These calculated values have been blurred a little, so none is exact.

For the ideal work of separation of Os(0001) on LaAlO3(10−10) (rhombohedral perovskite structure) (remark: this method failed a lab check: a work of adhesion's change between two substrates), approximate r2SCAN+rVV10 yields 1.32 J/m2.
For the ideal work of separation of a bcc Ta(110)/tetragonal BaTe3(100) junction (remark: this method failed a lab check: work of separation), approximate r2SCAN+rVV10 yields about 2.97 J/m2.
Here the ideal work of separation for a fcc Cu(110)/orthorhombic SrGd2O4(001) junction (remark: this method failed a lab check: work of separation) is given by approximate r2SCAN+rVV10 as 1.68 J/m2.
The approximate r2SCAN+rVV10 ideal work of separation for P21/c Ag2SiS3(001) on Pnnm OsSb2(101) is about 0.45 J/m2.
Going by approximate r2SCAN+rVV10, the ideal work of separation for a D022 NbGa3(001)/rhombohedral Bi2Te3(0001) junction (remark: this method failed a lab check: work of separation) should be 0.8 J/m2.
The approximate r2SCAN+rVV10 W_sep for MnI2 in bilayer form is 0.24 J/m2.
Within approximate r2SCAN+rVV10, the ideal work of separation for Cu(111)/BaSO4(001) (baryte structure) (remark: this method failed a lab check: a work of adhesion's change between two substrates) comes to about 0.01 J/m2.
With the approximate r2SCAN+rVV10 functional, the ideal work of separation for a cubic ScAs(100)/tetragonal FePt(001) junction works out to 3.2 J/m2.
If approximate r2SCAN+rVV10 is used for an orthorhombic TiSi(001)/orthorhombic BaAu2P4(001) junction (remark: this method failed a lab check: work of separation), the resulting ideal work of separation is about 2.4 J/m2.
In this work, the ideal work of separation for P63mc AlN(10-10) on Fm-3m NaI(100) at the approximate r2SCAN+rVV10 level is 0.7 J/m2.
When Tl(0001)/SrVO3(110) (cubic perovskite structure) is treated with approximate r2SCAN+rVV10, the ideal work of separation is about 0.06 J/m2.
For a monoclinic AlGa3N4(010) [wurtzite (11-20)]/monoclinic ScAl3N4(010) [wurtzite (11-20)] junction, we find the approximate r2SCAN+rVV10 ideal work of separation to be 4.7 J/m2.
